* Ca3Mg7Ag2 (space group R-3m, rhombohedral): ML-r²SCAN 633 nm reflectance 82.7 %
* Y4CrCo2Au (space group C2/m): ML-r²SCAN 633 nm reflectance 52.8 %
* La2Rh12Al5 (space group R-3m): ML-r²SCAN 633 nm reflectance 63.5 %
* Mn2Ni9V (space group P4/mmm): ML-r²SCAN 633 nm reflectance 65.7 %
* Mg8Cd16Pd7Pt (space group I4/mmm, tetragonal): ML-r²SCAN 633 nm reflectance 69.9 %
* TiS (space group I4_1md, tetragonal): ML-r²SCAN 633 nm reflectance 50.1 %
* Mg3Cr (space group I4/mmm, tetragonal): ML-r²SCAN 633 nm reflectance 70.6 %
* Sc2IrAl8 (space group P4/mmm, tetragonal): ML-r²SCAN 633 nm reflectance 55.6 %
* Mg5RuPd (space group P4/mmm, tetragonal): ML-r²SCAN 633 nm reflectance 60.2 %
* BaMn6P4 (space group P-6m2, hexagonal): ML-r²SCAN 633 nm reflectance 45.4 %
* BaLa3Zn6Pd3 (space group Pm): ML-r²SCAN 633 nm reflectance 59.0 %
* Pd7Te (space group Fm-3m): ML-r²SCAN 633 nm reflectance 66.2 %
* Ba3Li3Si2 (space group Pnma, orthorhombic): ML-r²SCAN 633 nm reflectance 41.2 %
* Mg5RhSi4 (space group P4/mmm, tetragonal): ML-r²SCAN 633 nm reflectance 67.4 %
* SmAgGa2 (space group Cmcm): ML-r²SCAN 633 nm reflectance 54.7 %
* Ca2BiAl (space group P2/m, monoclinic): ML-r²SCAN 633 nm reflectance 44.3 %